Estimated by a model fitted to DFT

wurtzite AlN [P63mc], Fe on Al's site next to interstitial Cl by ML-predicted HSE06 → binding energy (Fermi level at the conduction band's bottom) 0.29 eV
zinc-blende SiC, complex of germanium substituting for silicon and an In_Si substitution by ML-predicted HSE06 → binding energy (attraction positive) for Ge_Si(0) + In_Si(0) → Ge_Si–In_Si(0) -0.09 eV
monoclinic HfO2, substitutional Na on the Hf sublattice beside Al at a Hf site by surrogate HSE06 → binding energy, neutral complex from neutral partners 1.46 eV